Task: estimate the ML-HSE06 result for a Fr$_{2}$Mo$_{2}$O$_{7}$(011) slab (P-1) (from the bulk band edges).
Answer: valence band maximum below the vacuum level 7.21 eV